Rough figures, taken from calculations and perturbed at random.

System: a vacancy of Ti next to interstitial H in rutile TiO2 (P42/mnm) (remark: sensitive to the host's soft mode); functional: approximate hybrid DFT (HSE06); binding energy (> 0 is attractive) for Vac(Ti)⁴⁻ + H(i)⁺ ⇌ (Vac(Ti)-H(i))³⁻: 0.5 eV.
For Cu migration by the vacancy mechanism in Au (Fm-3m, fcc, on Au's site, paired with a vacancy of Au), the activation energy for diffusion at the approximate DFT (r2SCAN) level of theory is 1.18 eV.
Estimated ε(3+/+) − Ev for a complex of C incorporated on the O sublattice and F incorporated on the O sublattice (C(O)–F(O)) in monoclinic ordered Hf0.5Zr0.5O2 (Pc, alloy in an ordered configuration) (approximate DFT (r2SCAN)): about 2.12 eV.
For InAsSb (50% Sb)/InAlSb (56.25% In) on In0.5625Al0.4375Sb(001) (remark: a layer has next to no gap), we find the approximate HSE06 + SOC conduction band offset ΔEc (positive if lower in InAs0.5Sb0.5) to be about 0.92 eV.
Result for a film of Im-3m Nb(111) on P-3m1 La2O2Se(0001) (remark: this method failed a lab check: a barrier's change between two metals on one substrate), approximate r²SCAN+rVV10 with HSE06 band edges level, n-type Schottky barrier height: 1.2 eV.
In the case of W(110)/MgO(110), the n-type Schottky barrier height from approximate r²SCAN+rVV10 with HSE06 band edges is about 2.26 eV.
The predicted unrelaxed W_sep for monolayer arsenene on Pd(110) (remark: the sheet didn't stay whole), using approximate r²SCAN+rVV10, is 3.40 J/m^2.
According to approximate hybrid DFT (HSE06), the ΔEm for 3D migration for Ni migration by the interstitial mechanism in Cu2O (Pn-3m, cuprite, charge 0) (remark: At the highest saddle the closed shell isn't the lowest electronic state) equals about 1.03 eV.
With the approximate r²SCAN+rVV10 with HSE06 band edges functional, the conduction band offset ΔEc (positive if lower in Sb2Te2Se) for monolayer SnSe2 stacked on monolayer Sb2Te2Se (remark: unreliable, as it has next to no gap) works out to -0.4 eV.
The binding energy (> 0 is attractive) for neutral pair from neutral constituents for a complex of Al incorporated on the Zn sublattice and F incorporated on the O sublattice (Al(Zn)–F(O)) in ZnO, according to approximate hybrid DFT (HSE06), is about -1.21 eV.
Approximate DFT (r2SCAN) | the HfO2/largely disordered Cr3Ba interface, with 7 O/nm² at the interface (remark: a learned potential made the glass) | rigid work of separation | about 2.9 J/m^2
For reference, the approximate hybrid DFT (HSE06) binding energy (> 0 is attractive) for Fermi energy at the conduction band edge for a complex of O incorporated on the N sublattice and a N vacancy defect (O(N)–Vac(N)) in zinc blende BN (remark: O_N–v_N can rearrange into a lower defect; v_N can rearrange into a lower defect) is about 1.98 eV.
For P63/mmc WS2(0001) on Fddd BaAu2P4(001), the conduction band offset ΔEc (positive if lower in BaAu2P4) expected from approximate r²SCAN+rVV10 with HSE06 band edges is about 0.22 eV.
Going by approximate r²SCAN+rVV10 with HSE06 band edges, the valence band offset ΔEv (positive if lower in MoTe2) for monolayer MoTe2 stacked on monolayer SnSe (remark: this method failed a lab check: barrier for holes) should be about 0.09 eV.
Next is vacancy-mediated vanadium diffusion on the Ti sublattice in TiN, where approximate DFT (r2SCAN) puts the ΔEm for 3D migration at about 3.32 eV.
Applied to a nitrogen–silicon divacancy (Vac(N)–Vac(Si)) in β-Si3N4 (remark: v_Si can rearrange into a lower defect), approximate hybrid DFT (HSE06) gives the binding energy (> 0 is attractive) for neutral pair from neutral constituents as 5.1 eV.
What does approximate r²SCAN+rVV10 with HSE06 band edges give for the valence band offset ΔEv (positive if lower in BaHBr) of the Pa-3 RuTe2(100)/P4/nmm BaHBr(001) interface? 1.18 eV.
